# Properties predicted by machine learning for known or invented materials (not first-principles results)

| Formula | Space group | Case | Method | Remark | Result |
|---|---|---|---|---|---|
| Ag2HfS3 | Cmc21 | - | ML-r²SCAN+rVV10 | - | G 12 GPa |
| Zr9Ta6Ti3Ga4Cu6 | Fd-3m | - | ML-r2SCAN meta-GGA | - | G 60 GPa |
| ScGe/BeTe(110) contact | - | - | ML-r²SCAN with HSE06 band edges | this method failed a lab check | ΦBn 1.4 eV |
| Ba2Sn3Sb2O2 | I4/mmm | neutral oxygen-site vacancy, O-rich limit | ML-r2SCAN meta-GGA | - | defect formation energy 3.9 eV |
| Rb2MnP4O12 (001) surface | P21/c | from the bulk band edges | ML-HSE06 hybrid DFT | - | ionization potential (IP) 6.4 eV |
| TmPd6Bi (110) surface | P4/mmm | - | an ML model of the study of adsorption in HSE06 (starting from r²SCAN's structures) | - | energy of hydrogen adsorption with the Heyd–Scuseria–Ernzerhof (HSE06) functional -0.7 eV |
| amorphous Si60Al35Y5 oxynitride with 50% N | - | - | ML-r²SCAN with HSE06's shift | a learned potential made the glass; this method failed a lab check | predicted Tauc gap energy ET 4.9 eV |
| CaTe2 | I4/mcm | interstitial calcium diffusion, ion charge: 2, path: the easiest | ML-r²SCAN+rVV10 on a learned potential's paths | - | migration energy ΔEm 0.2 eV |
| BaSe(100) [Fm-3m]/Ba2ZrO4(001) [I4/mmm] | - | - | ML-r²SCAN+rVV10 | this method failed a lab check | work per unit area to separate the interface into two free surfaces 0.6 J/m2 |
| amorphous Al44In44Ca12 oxide | - | - | ML-r²SCAN+rVV10 | a learned potential made the glass | formation energy per atom -2.6 eV/atom |
| interface of β-(Al0.75Ga0.25)2O3 with β-Al0.25In0.5Ga1.25O3, coherently strained to (010)-oriented β-Al0.25Ga1.75O3 | - | - | an ML model of a dielectric-dependent hybrid + spin-orbit coupling | this method failed a lab check | valence-band offset (β-Al1.5Ga0.5O3 minus β-Al0.25In0.5Ga1.25O3) -0.3 eV |
| K4RaU3O12 | R-3m | - | ML-r²SCAN, with HSE06's ε∞ | - | static relative permittivity 14 |